Estimates, from a fitted model

# ML-estimated band gap [eV]; ML-estimated formation enthalpy [eV/atom]; ML-estimated low-frequency dielectric constant; ML-estimated rigidity [GPa]; ML-estimated average volume per atom [Å³]
CsTb2S3I | 2.9 -2.1 11.0 19 31.0
Cu2Hg0.69Cd0.31SnS4 | 1.0 -0.43 13.5 24 21.2
Rb3Sb1.86Bi0.14Cl9 | 2.8 -1.5 12.7 7.6 31.8
KSmTe2 | 2.2 -1.6 11.9 18 36.3
Cs4Ge3Se9Sr | 2.2 -1.1 8.8 9 34.2
K2Rb3TlSe6 (potassium rubidium thallium selenide) | 1.6 -1.0 8.1 9 34.7
RbCoO2 (rubidium cobalt oxide) | 1.4 -1.5 9.1 27 16.26
PbBiS2Br | 1.5 -0.59 59 17 26.6